compound, method, remark, estimated band gap Eg including band-tail states [eV]
"non-crystalline Al2O3-MgO-Sc2O3 (29.9 mol% Al2O3 and 16.1 mol% Sc2O3, balance MgO)", ML-DFT-HSE06, a learned potential made the glass, 5.01